# Surrogate-model predictions for known or invented materials (not calculations)

ML-r2SCAN meta-GGA run on Cu2MnGa [C2/m] finished: elastic constant (C13) = 75 GPa
ML-r2SCAN meta-GGA run on Sc6Zn2ON [No. 225], neutral vacancy on the O sublattice finished: change of the net moment by a vacancy = 0.009 μB
ML-r2SCAN meta-GGA run on BaPd3TeP [No. 63] finished: resistivity times mean free path along worst axis = 55 ×10⁻¹⁶ Ω m²
ML-r²SCAN+rVV10 run on Lu3GeSe2 [No. 71] finished: interband ε2 (5 eV) = 7.71